ML-r2SCAN+rVV10 gives amorphous Zn91Al9 oxide (remark: a learned potential made the glass) a formation energy of -1.71 eV/atom.
ML-r2SCAN+rVV10 predicts that amorphous Si89K11 oxide (remark: a learned potential made the glass) has a formation energy of -2.95 eV/atom.
ML-r2SCAN+rVV10 predicts that a-AsTeSe (atomic ratio As:Te:Se = 35:39:26) (remark: a learned potential made the glass) has a formation energy of 0.06 eV/atom.
ML-r2SCAN+rVV10 predicts that a-B–Hf–Ta–O (25.3 at.% B, 9.7 at.% Hf, 2.2 at.% Ta and 62.8 at.% O) (remark: a learned potential made the glass) has a formation energy of -2.90 eV/atom.